Neural-network predictions for possibly hypothetical materials (not calculations).

Q: What does ML-r2SCAN+rVV10 give for graphite/single-layer WS2?
A: The unrelaxed work of adhesion is 0.34 J/m².

Task: estimate the ML-r2SCAN+rVV10 result for the (101) surface plane of BaIr2Sb2 (C2/c).
Answer: surface energy per unit area 0.96 J/m²

Q: What does ML-r2SCAN+rVV10 give for a neutral vacant silver site (VAg) in NaZn16Ga8Ag7O32 (I-42m) (Ag-rich regime)?
A: The E_f is 0.65 eV.

Q: What does ML-r2SCAN give for CaMg2BiAs (P3m1)?
A: The εs is 16.3.

Q: What does ML-r2SCAN give for La3FeInSe7 (P63) (evaluated at temperature T = 300 K)?
A: The isotopically pure lattice thermal conductivity is 0.60 W/m-K.

Q: What does ML-r2SCAN give for Cr2Se2S (P21/m)?
A: The hole effective mass mp* is 0.84 m₀.

Task: estimate the ML-r2SCAN result for MoRe6Os3 (Amm2).
Answer: resistivity ρ at 300 K 20.9 μΩ cm

Q: What does ML-r2SCAN+rVV10 with HSE06 band edges give for Ni on Mo's site in WMoS4 (Amm2) (in the growth that favours it most) (remark: further charges may be stable)?
A: The formation energy (EF = Eg/2) is 2.73 eV.